Machine-learned estimates follow: all values approximate what the named method would give, and none is a calculation or measurement. Some random noise has been added.

If ML-predicted r²SCAN is used for an interface between Au and SiGe(001) containing a single Ti interstitial (remark: an idealized interface), the resulting dopant segregation energy is -1.7 eV.
Method: ML-predicted r²SCAN+rVV10; property: interfacial work of separation; structure: Au(111) on fluorite-type NiSi₂(110) with 7.3 B atoms per square nanometre where the two meet (remark: this method has passed no lab check, and failed one on pairs that react); value: 2.1 J/m^2.
When a film of Al(111) on HfO₂(101) (tetragonal zirconia type) with a sheet density of 6.7e14 O atoms per cm² at the interface (remark: not checked against measurements) is treated with ML-predicted r²SCAN, the film-substrate work of separation (including relaxation, with the impurity remaining on the surface where it is more stable) is about 1.69 J/m^2.
When Ni on In's site next to interstitial Ta in zinc-blende InP (F-43m) is treated with ML-predicted HSE06, the binding energy (positive if they attract) (between neutral defects) is 2.31 eV.
In ML-predicted HSE06, the pair binding energy (neutral defects, positive = bound) associated with a defect pair of a sulfur interstitial and a silicon-on-oxygen substitution (S_i–Si_O) in C-type Y2O3 is 2.7 eV.
If ML-predicted r²SCAN+rVV10 is used for the interface between Bi(0001) and In₂O₃(110) (bixbyite type) containing C at 13.8 atoms per nm² (remark: this method failed a lab check: a work of adhesion's change between two substrates), the resulting work of separation after relaxation is 0.81 J/m^2.
